Properties predicted by machine learning for materials that may not exist (not calculations).

LiSr2GaS4 (space group P21/m), (101) surface by ML-r2SCAN+rVV10 => filled surface-state position with respect to the VB maximum 0.203 eV
Ni2ZnCs3F9 (space group P4/mmm, no. 123) by ML-r2SCAN+U shifted to the HSE06 gap => birefringence Δn at 589 nm 0.0023
MnBaLiF6 (space group Imma, no. 74) by ML-r²SCAN => spacing between the uppermost valence band and the next one of like spin 0.181 eV
WCaAs2 (space group Pnma, no. 62) by ML-r²SCAN => Young's modulus of elasticity 110 GPa
NdCo2Al (space group Pmma) by ML-r²SCAN => elastic constant C44 39.0 GPa
Li2Rb3CsP2 (space group Pm, no. 6) by ML-r2SCAN+rVV10 shifted to the HSE06 gap => long-wavelength birefringence 0.117
PtCuSe4 (space group P2/m, no. 10) by ML-r²SCAN => magnitude of the spin polarization at the Fermi level 4.7 %
IrCo3Y2As4 (space group P-4m2, no. 115) by ML-r²SCAN => largest sphere-integrated spin magnetic moment 0.97 μ_B